* amorphous SiO2/HfO2 with an oxide layer of 75% Dy and 25% Sn: ML-r2SCAN (remark: a learned potential made the glass; this method failed a lab check; the HfO2 is largely crystalline) threshold voltage shift -0.311 V